Estimates for ideal, clean interfaces

Within surrogate r²SCAN+rVV10, SrO(100) covered by SrCl2(110) is found to have an interface separation energy of 0.58 J/m².
Pm-3n V3Sn(100) on P21/m NbSe3(001) was studied in surrogate r²SCAN+rVV10, where its interface separation energy equals 2.41 J/m².
Within surrogate r²SCAN+rVV10, CaF2(111) covered by Ni2B(101) (remark: this method failed a lab check: work of separation) is found to have an interface separation energy of 0.77 J/m².
La4Ti3O12(01-12) covered by Ti3Al(10-10) was studied in surrogate r²SCAN+rVV10 (remark: this method failed a lab check: work of separation), where its interface separation energy equals 2.18 J/m².